crystal, space group, system, theory, remark, result
monoclinic GeN4Sr4, C2/c, Ni_Ge, "an ML model of the study of a defect (r²SCAN, against HSE06's band edges)", further charges may be stable, "E_form (mid-gap Fermi level, growth conditions favoring the defect) 1.76 eV"
In0.8125Ga0.1875As/Al0.8125Ga0.1875Sb on InAs(001), -, -, ML-HSE06 + SOC, this method failed a lab check, conduction-band edge of Al0.8125Ga0.1875Sb above that of In0.8125Ga0.1875As 1.35 eV